Output of a DFT surrogate for possibly hypothetical materials (not calculations).

According to ML-r2SCAN+rVV10, C3H7AsO7Zn (space group P212121) has a hole effective mass mp* of 8.5 m_0.
According to ML-r2SCAN+rVV10, NbCsS6 (space group R3) has a hole effective mass mp* of 4.8 m_0.
According to ML-r2SCAN+U, V2MgO4 (space group P-1) has a hole effective mass mp* of 5.1 m_0.
At the ML-DFT (r2SCAN) level, Bi2Tl3Sb9Br6O15 (space group Amm2) shows a hole effective mass mp* of 1.88 m_0.